A fitted model's guesses for known or invented materials.

Pt(111) contact to single-layer SnSe | ML-r²SCAN+rVV10 | work per unit area to rigidly separate the interface 1.91 J/m²
GaAsSb (Sb fraction 0.625)/InGaAs (In fraction 0.625) interface, (110) orientation, at the in-plane lattice constant of InP | ML-HSE06 + SOC (remark: this method failed a lab check) | conduction band offset of In0.625Ga0.375As with respect to GaAs0.375Sb0.625 -0.60 eV
InBO3 (P-62c), (0001) surface | ML-r2SCAN | specific surface energy 1.17 J/m²
orthorhombic UTiTa2O10 (Fddd), (001) slab | ML-r2SCAN | ionisation energy 8.52 eV